The numbers that follow are not calculations or measurements: all are machine-learned estimates of what the specified method would give. Some random noise has been added.

The ML-predicted r2SCAN+rVV10 data give the work of adhesion (energy per area to part the interface into relaxed surfaces, leaving the impurity where the energy is lower) for a film of In(101) on rutile-type MgF2(110) with Cl at 0.18 monolayer coverage at the interface (remark: this method failed a lab check: a work of adhesion's change between two substrates) as 0.71 J/m².
What does ML-predicted HSE06 give for the trap binding energy (last interstitial only, all species neutral, positive if trapped) of the defect in Ge made by adding an extra Mo atom between lattice sites to the vacancy-dopant cluster Be4V? 1.51 eV.
ML-predicted r2SCAN puts the relaxed adhesion energy (work per area to split the interface, minimized over which surface keeps the impurity) for Co(0001) deposited over 1.1e15 N atoms per square centimetre on Al-ended LiAlO2(101) (γ-LiAlO2 structure) (remark: not checked against measurements) at 1.0 J/m².
Checked the ML-predicted r2SCAN impurity-modified work of separation for the Pt(001)/IrO2(100) (rutile structure) junction incorporating Ti at a dose of 9.4e14 cm^-2 (remark: not checked against measurements) and got 1.70 J/m².
